orthorhombic Ba4Ti2Zn6AgRh3 [Cmcm] | ML-r2SCAN | luminous transmittance of a 10 nm thick film: 29.3 %
tetragonal yttrium tin germanide Y4SnGe2 [I-42d] | ML-r2SCAN | luminous transmittance of a 10 nm thick film: 31.3 %
orthorhombic intermetallic ZrNiGa2 [Cmcm] | ML-r2SCAN | luminous transmittance of a 10 nm thick film: 23.8 %
Pd8GeAs2 [C2/m] | ML-r2SCAN | luminous transmittance of a 10 nm thick film: 26.6 %